Estimates, from a fitted model

ML-estimated elastic stiffness constant C12 [GPa]:
NiAg is 100
Ga$_{0.25}$Ir$_{0.75}$ (P6$_3$/mmc) is 240
LiMgTl is 27
AgH is 61
ZrSi3 is 72
MnNi$_2$Pd is 130
Pb$_{0.61}$Sr$_{0.39}$Se is 26
Cu$_{0.8}$Au$_{0.2}$ is 130